Cu<sub>2</sub>MgSe<sub>2</sub> (P2<sub>1</sub>/c), (101) facet, from the bulk band edges
functional: ML-r²SCAN
ionization energy: 4.74 eV

K2LaFe2S7 (P21/c)
functional: ML-r2SCAN+rVV10
mean electron mass: 5.5 m_e

I-4 Zr<sub>3</sub>Te (101)/P-3m1 TiS<sub>2</sub> (0001)
functional: ML-r2SCAN+rVV10 with HSE06 band edges
remark: this method failed a lab check
electron barrier: 0.23 eV

Fm-3m LaMg3(111) on I-42m Zr3GeO8(101)
functional: ML-r2SCAN+rVV10 with HSE06 band edges
remark: this method failed a lab check
electron barrier: 0.94 eV

La3CuSiS7 (P63), As on La's site
functional: ML-DD-RSH-CAM
remark: further charges may be stable
transition level above valence band (+1/0): 0.57 eV

Sr<sub>2</sub>ScInSe<sub>5</sub> (Cmc2<sub>1</sub>)
functional: ML-HSE
predicted band gap: 2.24 eV

Rh (111)/bixbyite-type Y<sub>2</sub>O<sub>3</sub> (110) stack
functional: ML-r2SCAN+rVV10 with HSE06 band edges
electron barrier: 2.73 eV

La<sub>2</sub>MgCSb (P4/mmm)
functional: ML-r²SCAN
plasma frequency: 3.42 eV

amorphous SiO<sub>2</sub>/HfO<sub>2</sub> with a mixed-oxide dipole layer (50% Pa, 50% Tl)
functional: ML-r²SCAN
remark: a learned potential made the glass; this method failed a lab check; the HfO2 is largely crystalline
threshold shift: -0.581 V

TlGa<sub>2</sub>AgF<sub>6</sub> (P1)
functional: ML-r²SCAN
predicted band gap: 3.07 eV

Mg<sub>2</sub>CdS<sub>3</sub> (Cmc2<sub>1</sub>)
functional: ML-r²SCAN
electronic permittivity: 4.24

Pb<sub>7</sub>Sn<sub>8</sub>NbTe<sub>16</sub> (Cm), (20-1) facet
functional: ML-r2SCAN+rVV10
surface energy: 0.35 J/m2

ScAu on a 6H-SiC (000-1) substrate
functional: ML-r²SCAN
interface energy: 1.49 J/m²

(NLi<sub>4</sub>)<sub>3</sub>Al<sub>2</sub>(PO<sub>4</sub>)<sub>3</sub> (C2/c), (110) facet, from the bulk band edges
functional: ML-HSE
ionization energy: 5.91 eV

La<sub>2</sub>Mn<sub>2</sub>O<sub>3</sub>Se<sub>2</sub> (I4/mmm), neutral missing O atom (v<sub>O</sub>), O-rich
functional: ML-r²SCAN
defect formation energy: 5.52 eV

AgAlCeSe<sub>4</sub> (I-4)
functional: ML-HSE
electronic permittivity: 9.0